Machine-learning estimates, not calculations

{"compound": "cubic antiperovskite Ca3PN(110) deposited on cubic GaP(110)", "method": "ML-predicted r2SCAN+rVV10", "W_sep [J m⁻²]": 0.8}
{"compound": "hcp Os(10-11) deposited on rhombohedral CsICl2(10-11)", "method": "ML-predicted r2SCAN+rVV10", "remark": "this method failed a lab check: work of separation", "W_sep [J m⁻²]": 1.8}
{"compound": "α-V3S(110) deposited on tetragonal TaMoN(001)", "method": "ML-predicted r2SCAN+rVV10", "W_sep [J m⁻²]": 3.1}
{"compound": "orthorhombic AuSn4(010) deposited on rhombohedral LiCoO2(10-14)", "method": "ML-predicted r2SCAN+rVV10", "remark": "this method failed a lab check: work of separation", "W_sep [J m⁻²]": 0.9}